A machine-learned model estimated all of the following values to approximate the stated functional; they are not calculations or measurements. Some random noise has been added.

Based on ML-estimated r2SCAN+rVV10, the film-substrate work of separation (including relaxation, with the impurity remaining on the surface where it is more stable) for Ca(111) on B-ended CuAl2-type W2B(001) with S impurities at 6.5e14 cm⁻² trapped beneath the film (remark: this method has passed no lab check, and failed one on pairs that react) is estimated at about 2.6 J/m2.
Next is the N interstitial next to the B-on-Si substitution in SiGe (remark: all defects neutral), where ML-estimated HSE06 puts the defect-pair binding energy at 1.2 eV.
In ML-estimated HSE06, the overall cluster binding energy (all species neutral, positive when more stable than the fully separated parts) associated with the B2Be2V complex in Ge is 1.4 eV.
Within the ML-estimated HSE06 approximation, the neutral-pair binding energy for Bi substituting for Si next to the Mo-on-Si substitution in Si (Fd-3m) takes the value 2.03 eV.
With the ML-estimated HSE06 functional, the incremental binding energy (separate cluster and interstitial minus the combined complex, all neutral) for the defect in Si made by adding Fe at an interstitial site to a monovacancy with two Sn substituted in its first shell works out to 1.9 eV.
With the ML-estimated HSE06 functional, the binding energy (separated minus paired, all defects neutral) for a complex of C substituting for As and a single Sb atom replacing Ga at nearest-neighbour separation in InGaAs2 (P-4m2) works out to about 1.39 eV.
The ML-estimated r2SCAN+rVV10 data give the relaxed separation work for a layer of NiAl(110) on a substrate of CoSi(001) (FeSi structure) with 1/3 ML of H sandwiched between them (remark: this method has passed no lab check, and failed one on pairs that react) as 2.5 J/m².
When a film of Cr(110) on LaScO3(100) (orthorhombic perovskite structure) with 2.2 atoms/nm² of O at the interface (remark: not checked against measurements) is treated with ML-estimated r2SCAN, the relaxed film-substrate work of separation is about 1.89 J/m².
The ML-estimated HSE06 pairwise binding energy for the W_i defect adjacent to the S monovacancy in zinc-blende ZnS (remark: all defects neutral) is 2.7 eV.
Here the relaxed separation energy per unit area for YOF(0001) (rhombohedral oxyfluoride structure) coated with Al3Sc(111), with F at 9.2 atoms per nm² at the boundary (remark: not checked against measurements) is given by ML-estimated r2SCAN as 0.49 J/m².
When Ag on Ge(110) with As on a host lattice site at the interface (remark: an idealized interface) is treated with ML-estimated r2SCAN, the interface segregation energy (lowest-energy interface site minus semiconductor bulk site) is -1.4 eV.
With exchange and correlation described by ML-estimated r2SCAN, the interfacial segregation energy (energy at the preferred interface site, taking the semiconductor interior as zero) for an extra Ti atom between lattice sites at the buried interface of YSn3 (relaxed from COD 4343790)-covered SiGe(001) (remark: an idealized interface) is -1.2 eV.
For Ti at an interstitial site at the interface that Si(110) forms with WGe2 (remark: an idealized interface), the ML-estimated r2SCAN segregation energy (energy change on moving the dopant from inside the semiconductor to its most stable interface site) is about -1.3 eV.
The ML-estimated r2SCAN prediction for the interfacial work of separation (both surfaces relaxed, impurity retained by the one that binds it more strongly) of bixbyite-type In2O3(110) covered first with B impurities at 4.1e14 cm⁻² and then with RuAl(110) (remark: not checked against measurements) is about 2.51 J/m2.
System: the complex formed when an extra Fe atom between lattice sites joins a dopant-vacancy complex of composition In4V in germanium (remark: all defects neutral); functional: ML-estimated HSE06; incremental interstitial binding energy: 1.6 eV.
ML-estimated HSE06 defect-pair binding energy for the first-neighbour pair formed by substitutional Re on the Zn site and a single vanadium atom replacing Zn in InGaZnO4 (P2/m) (remark: all defects neutral): 1.1 eV.
